According to ML-r²SCAN+rVV10 with HSE06 band edges, cubic InSb(110) on rhombohedral CaPdF₆(011̄2) has a CBM of InSb relative to CaPdF₆ of -0.72 eV.
According to ML-r²SCAN+rVV10 with HSE06 band edges, orthorhombic BiInO₃(110) on monoclinic TaON(100) has a CBM of BiInO₃ relative to TaON of 0.63 eV.
At the ML-r²SCAN+rVV10 with HSE06 band edges level, InSe(0001) [P6₃/mmc] on mullite-type Bi₂Al₄O₉(001) shows a CBM of InSe relative to Bi₂Al₄O₉ of -2.43 eV.
According to ML-r²SCAN+rVV10 with HSE06 band edges, pyroxene-type BiGaO₃(001) on cubic Si(111), lattice match 3 has a CBM of BiGaO₃ relative to Si of -0.09 eV.
At the ML-r²SCAN+rVV10 with HSE06 band edges level, R3m MoS2(0001) on P4/nmm BaHfN2(001) shows a CBM of MoS₂ relative to BaHfN₂ of -1.46 eV.
At the ML-r²SCAN+rVV10 with HSE06 band edges level, B1 KF(100) on tetragonal CuGaSe₂(101) shows a CBM of KF relative to CuGaSe₂ of 3.74 eV.
According to ML-r²SCAN+rVV10 with HSE06 band edges, hexagonal BaAgP(101̄2) on cubic MgS(100), lattice match 2 has a CBM of BaAgP relative to MgS of -0.80 eV.
At the ML-r²SCAN+rVV10 with HSE06 band edges level, Fm-3m CaTe(100) on Pm-3m KHgF3(110) shows a CBM of CaTe relative to KHgF₃ of 1.73 eV.